Surrogate-model predictions

Compound; Method; Remark; Result
Tb (10-11) deposited on CoSi (111); surrogate r2SCAN+rVV10; -; ideal work of separation (W_sep) 3.85 J/m^2
Pm-3m TmIn3(100) on Ccce AuSn4(010); surrogate r2SCAN+rVV10; -; ideal work of separation (W_sep) 1.58 J/m^2
Fddd RuAl2(001) on Imma Zn2SnO4(101) [spinel (111)]; surrogate r2SCAN+rVV10; -; ideal work of separation (W_sep) 1.64 J/m^2
ZrTe3 (001) deposited on Nb2C (100); surrogate r2SCAN+rVV10; -; ideal work of separation (W_sep) 2.2 J/m^2
YSb (100) deposited on KMgF3 (100); surrogate r2SCAN+rVV10; this method failed a lab check: work of separation; ideal work of separation (W_sep) 0.48 J/m^2
NdOBr (001) deposited on PbBr2 (001); surrogate r2SCAN+rVV10; -; ideal work of separation (W_sep) 0.25 J/m^2
Pt (100) deposited on AuSn (10-10); surrogate r2SCAN+rVV10; -; ideal work of separation (W_sep) 3.02 J/m^2
tetragonal YSi2 (001) deposited on ZrTe (10-10); surrogate r2SCAN+rVV10; -; ideal work of separation (W_sep) 0.81 J/m^2
CuAl2-type Ta2Si (112) with a Nb (110) overlayer; surrogate r2SCAN+rVV10; this method has passed no lab check, and failed one on pairs that react; separation work 4.38 J/m^2
rhombohedral perovskite-type LaAlO3 (11−20) with a RuAl (110) overlayer; surrogate r2SCAN+rVV10; this method failed a lab check: a work of adhesion's change between two substrates; separation work 1.69 J/m^2
TiIr3 (110) deposited on CeO2 (111); surrogate r2SCAN+rVV10; this method failed a lab check: work of separation; ideal work of separation (W_sep) 2.16 J/m^2
SrSn (010) deposited on SiO2 (101) [I-42d]; surrogate r2SCAN+rVV10; this method failed a lab check: work of separation; ideal work of separation (W_sep) 1.94 J/m^2